Surrogate-model predictions

Q: What does ML-r2SCAN+rVV10 give for CuAu3(111) (Pm-3m) with an AuSn(0001) (P6_3/mmc) overlayer?
A: The work of separation is 1.98 J/m².

Task: estimate the ML-r2SCAN+rVV10 result for NbRh3(100) (Pm-3m) with an YSi2(103) (I4_1/amd) overlayer.
Answer: work of separation 4.97 J/m²

Q: What does ML-r2SCAN+rVV10 give for CaCd2Sb2(10-11) (P-3m1) with a Sn(100) (I4_1/amd) overlayer (remark: this method failed a lab check: work of separation)?
A: The work of separation is 0.6 J/m².

Task: estimate the ML-r2SCAN+rVV10 result for I4/mmm TiGa3(001) on I4/mcm Ba3TiS5(001) (remark: this method failed a lab check: work of separation).
Answer: work of separation 1.01 J/m²